Task: estimate the ML-r2SCAN with HSE06 band edges result for Ca5Sb3 on GaSb(001) (remark: this method failed a lab check).
Answer: barrier height ΦBn 0.18 eV

Q: What does ML-r2SCAN+rVV10 give for Ge16Sb32Se52 glass (remark: a learned potential made the glass)?
A: The density ρ is 5.08 g/cm^3.

Q: What does ML-r2SCAN meta-GGA give for intermetallic SrSc2Pt9 (R-3m)?
A: The ωp is 3.49 eV.

Task: estimate the ML-r2SCAN+rVV10 result for Pm-3m Cu3Au(100) on Pmc21 InGaN2(100) [wurtzite (11-20)] (remark: this method failed a lab check).
Answer: work of separation per unit area 2.37 J/m2

Task: estimate the ML-r2SCAN meta-GGA result for AuSr on amorphous SiO2 (remark: a learned potential made the glass).
Answer: work per unit area to separate the interface without relaxation 1.84 J/m2

Task: estimate the ML-r2SCAN+rVV10 result for tetragonal LaOF (101) on a cubic Li2Se (111) substrate (remark: this method failed a lab check).
Answer: work of separation per unit area 0.68 J/m2

Task: estimate the ML-r2SCAN meta-GGA result for Bi3Zr on amorphous Al2O3 with 7 O/nm² between them (remark: a learned potential made the glass).
Answer: work per unit area to separate the interface without relaxation 2.65 J/m2

Task: estimate the ML-HSE06 hybrid DFT result for CuNiCoFeO4 (P312).
Answer: ε_inf 6.00

Q: What does ML-r2SCAN+rVV10 give for amorphous Co53Zn27Hf20 oxide (remark: a learned potential made the glass)?
A: The formation energy per atom is -2.21 eV/atom.

Task: estimate the ML-r2SCAN+rVV10 with HSE06 band edges result for Fm-3m YB12(110) on Pbca HfO2(010) (remark: this method failed a lab check).
Answer: barrier height ΦBn 1.56 eV

Q: What does ML-r2SCAN+U give for Mg2O5Se (I4_1/amd)?
A: The hole effective mass mp* is 3.8 m_0.

Task: estimate the ML-r2SCAN meta-GGA result for indium lead oxide (In2Pb2O7) (Fd-3m) (remark: without LO-TO splitting).
Answer: highest Γ-point phonon frequency 684 1/cm

Q: What does ML-r2SCAN+rVV10 give for amorphous In93Ga4Ge3 oxide (remark: a learned potential made the glass)?
A: The modulus of elasticity in tension is 109 GPa.

Q: What does an ML model of the study of a defect (r2SCAN, against HSE06's band edges) give for substitutional nitrogen on the oxygen site in yttrium molybdate (Pba2) (remark: further charges may be stable)?
A: The defect formation energy E_f (EF at midgap, most favorable chemical potentials) is 3.38 eV.

Task: estimate the ML-r2SCAN with HSE06 band edges result for magnesium on the silver site in Ag2MgO4Si (I-4) (remark: further charges may be stable).
Answer: transition level ε(0/+) measured from the VBM 2.40 eV

Q: What does ML-r2SCAN with HSE06 band edges give for interstitial H in AgGaGeS4 (I-4) (in the growth that favours it most) (remark: further charges may be stable)?
A: The formation energy ΔEf with the Fermi level at the center of the bandgap is 1.37 eV.

Q: What does ML-r2SCAN meta-GGA give for the (130) face of gold tin arsenide (AuSnAs) (Cmcm)?
A: The work function φ is 4.54 eV.

Task: estimate the ML-r2SCAN meta-GGA result for OSi3Th4 (I4/mmm).
Answer: G 51 GPa

Task: estimate the ML model of a learned potential result for Pb10Si7Sb37S46 glass.
Answer: density ρ 4.35 g/cm^3

Task: estimate the ML-HSE06+SOC result for the junction between GaN and MgxZn1−xO (x = 0.125) (substrate: ZnO(0001)) (remark: this method failed a lab check).
Answer: CBO (Mg0.125Zn0.875O − GaN) -0.15 eV

Q: What does ML-r2SCAN meta-GGA give for intermetallic Ca2AgAl6 (P-3m1)?
A: The E_form is -0.25 eV/atom.

Task: estimate the ML-r2SCANh result for Zn2Ta2O7 (Cmcm) (remark: without LO-TO splitting).
Answer: highest Γ-point phonon frequency 924 1/cm

Task: estimate the ML-r2SCAN with HSE06 band edges result for Y on S's site in Ba2OS (Pmn21) (in the growth that favours it most) (remark: further charges may be stable).
Answer: formation energy ΔEf with the Fermi level at the center of the bandgap 1.03 eV

Task: estimate the ML-r2SCAN+rVV10 result for zinc lead sulfide (ZnPb3S4) (Pm) (remark: without LO-TO splitting).
Answer: highest Γ-point phonon frequency 305 1/cm